Estimated by a model fitted to DFT

Task: estimate the surrogate r2SCAN+rVV10 result for the SrSb2O6 (10-12) [P-31m]/Cu2WS4 (001) [I-42m] interface.
Answer: work of separation 0.3 J/m²

Q: What does surrogate r2SCAN+rVV10 give for I4/mmm TiGa3(112) on Fm-3m SrO(100) (remark: this method failed a lab check: work of separation)?
A: The work of separation is 1.22 J/m².